Estimates, from a fitted model

# ML-estimated formation enthalpy [eV per atom]; ML-estimated room-temperature thermal conductivity [W/m·K]; ML-estimated volume per atom [Å³/atom]; ML-estimated melting temperature [kelvin]; ML-estimated Young modulus [GPa]
Pd₅₄Cu₁₇ -0.07, 80, 14.09, 1500, 140
Co₀.₆O₆V₂Zn₀.₄ -2.2, 2.1, 12.64, 1200, 94
CeCd₂ -0.35, 13, 25.9, 1200, 60
Co₇.₁₉Mo₅.₈₁ -0.05, 13, 12.80, 1600, 245
La₄NbN₅ (space group I4, No. 79) -1.5, 6.0, 16.58, 2100, 167
CuF -1.2, 2.3, 13.38, 870, 37.5
Fe₃Cl₈ -1.0, 2.2, 22.8, 620, 28.8
Ca₂Ge₇Pt₁₁ -0.63, 9, 16.91, 1400, 126
EuSr₅O₆ -3.1, 2.8, 17.09, 2300, 138
Sb₃Pd₅ -0.51, 15, 17.75, 1200, 73
KBi -0.44, 4.2, 39.1, 820, 20.7
Na₂AuF₅ -2.1, 1.3, 14.07, 730, 39.1
V₀.₁₉₄Ni₀.₇₇₆Sb₂ -0.19, 7.1, 20.9, 1100, 118
K₁.₈₈Rb₀.₁₂NaNdBr₆ -2.1, 0.59, 34.8, 890, 19.6
KRb₂BiBr₆ -1.5, 0.36, 38.2, 840, 17.0
KCu 0.15, 42, 33.4, 590, 13.2
Ni₄Pb 0.01, 20, 12.94, 1300, 142
Ta₁.₈₄V₀.₁₆H₀.₉₄ -0.12, 28, 12.67, 1900, 215
KAu0.9Sb0.1F4 -2.0, 1.2, 17.14, 670, 24.5
Ca₃NaY -0.04, 32, 40.8, 840, 21.2
NdO2 -3.2, 4.6, 13.93, 2400, 165
NaGaF₄ (space group P6̄, No. 174) -3.0, 3.0, 12.61, 920, 55
GaH3 0.17, 6.0, 13.24, 230, 19.5
Sr(AsF₆)F -2.9, 1.5, 13.39, 700, 48.5